Values estimated by a neural network for materials that may not exist (not first-principles results).

[ML-r²SCAN+rVV10] Sr2LaPaAs4 (P2/m, no. 10): hole effective mass mh* = 0.59 m_e
[ML-r2SCAN meta-GGA] (10-1) YAg8Ga7O16 surface (P1, no. 1), from the bulk band edges: VBM depth below vacuum = 5.82 eV